Learned estimates of DFT results for known or invented materials (not simulated directly)

With ML-r2SCAN meta-GGA, we obtain for Ca$_{3}$Zn$_{5}$ [P4/mmm, #123] a daylight transmittance of a 10 nm film of 35.0 %.
Calculations on Al$_{4}$Cu$_{3}$Fe$_{2}$Sc$_{4}$Sn$_{3}$ [Cm, #8] with ML-r2SCAN meta-GGA yield a daylight transmittance of a 10 nm film of 23.9 %.
Calculations on Ir2Pd3TiGa4 [P-4m2] with ML-r2SCAN meta-GGA yield a daylight transmittance of a 10 nm film of 22.5 %.
Calculations on BaScNi [P4/nmm] with ML-r2SCAN meta-GGA yield a daylight transmittance of a 10 nm film of 33.2 %.
Calculations on Ga$_{2}$Pd$_{7}$Zr [I4/mmm, #139] with ML-r2SCAN meta-GGA yield a daylight transmittance of a 10 nm film of 13.6 %.
Calculations on Au$_{2}$Ca$_{2}$Ga$_{3}$Sr [Cmmm, #65] with ML-r2SCAN meta-GGA yield a daylight transmittance of a 10 nm film of 39.0 %.
Calculations on BaSr$_{2}$Zn [P4mm, #99] with ML-r2SCAN meta-GGA yield a daylight transmittance of a 10 nm film of 53.0 %.
With ML-r2SCAN meta-GGA, we obtain for LaPt$_{3}$Se [P6$_{3}$/mcm, #193] a daylight transmittance of a 10 nm film of 24.9 %.
With ML-r2SCAN meta-GGA, we obtain for Ba6Sc4Tl21CoPd3 [F-43m] a daylight transmittance of a 10 nm film of 23.1 %.
With ML-r2SCAN meta-GGA, we obtain for AuGeV$_{2}$ [I4/mmm, #139] a daylight transmittance of a 10 nm film of 18.0 %.
With ML-r2SCAN meta-GGA, we obtain for Ca$_{4}$Pt$_{9}$Yb$_{9}$Zn$_{2}$ [F$\bar{4}$3m, #216] a daylight transmittance of a 10 nm film of 29.7 %.
Calculations on TbAl12Ga16Ag2 [P21/m] with ML-r2SCAN meta-GGA yield a daylight transmittance of a 10 nm film of 9.8 %.